Machine-learning estimates, not calculations

## HfO2 (hafnium oxide) [Pca2_1], pair made of a Se-for-O substitution and a Ta-for-Hf substitution (Se_O–Ta_Hf)
estimated HSE06 results
remark: shallow levels aren't counted
transition level ε(2-/3-) measured from the VBM: 5.24 eV

## corundum (alumina), pair made of a Ca-for-Al substitution and a P-for-O substitution (Ca_Al–P_O)
ML-HSE06 results
remark: shallow levels aren't counted
transition level ε(0/-) measured from the VBM: 3.55 eV

## Si (silicon), pair made of substitutional F and interstitial Ni (F_Si–Ni_i)
ML-estimated HSE06 results
remark: shallow levels aren't counted
transition level ε(2+/+) measured from the VBM: 0.14 eV

## HfSiO4 [I41/amd], Ti on Hf's site next to interstitial Mn
ML-predicted HSE06 results
remark: shallow levels aren't counted
transition level ε(-/2-) measured from the VBM: 6.12 eV

## 4H-silicon carbide [P6_3mc], pair made of a F-for-C substitution and a F-for-C substitution (F_C–F_C)
ML-estimated HSE06 results
remark: shallow levels aren't counted
transition level ε(4+/2+) measured from the VBM: 0.7 eV

## β-gallium oxide, pair made of a Zn-for-Ga substitution and interstitial Cu (Zn_Ga–Cu_i)
estimated HSE06 results
remark: shallow levels aren't counted
transition level ε(2+/+) measured from the VBM: 0.34 eV

## hexagonal lanthanum oxide [P-3m1], pair made of a Sb-for-La substitution and a vacancy on the O sublattice (Sb_La–V_O)
ML-estimated HSE06 results
remark: shallow levels aren't counted
transition level ε(2-/3-) measured from the VBM: 4.85 eV

## AlN (aluminum nitride), pair made of an In-for-Al substitution and interstitial vanadium
surrogate HSE06 results
remark: shallow levels aren't counted
transition level ε(0/-) measured from the VBM: 5.17 eV

## 2H-MoS2 [P63/mmc], W on Mo's site next to interstitial Mn
ML-estimated HSE06 results
remark: shallow levels aren't counted
transition level ε(2+/+) measured from the VBM: 0.82 eV